{"compound": "interface of Ca0.5Sr0.5SnO3 with Pb0.5Ca0.5TiO3, coherently strained to (001)-oriented NaTaO3", "method": "an ML model of a dielectric-dependent hybrid with spin–orbit coupling", "remark": "this method failed a lab check", "electron barrier from the first layer into the second [eV]": -0.66}
{"compound": "P63/mmc Tl(0001) on Cmcm Ca3VN3(100)", "method": "ML-r²SCAN+rVV10 with HSE06 band edges", "remark": "this method failed a lab check", "electron barrier [eV]": 1.11}